# Properties predicted by machine learning for real and hypothetical materials (not calculations)

ML-r2SCAN+rVV10 predicts that Ag5Hg4N8Cl5 in C2/m has a modulus of rigidity (G) of 9.2 GPa.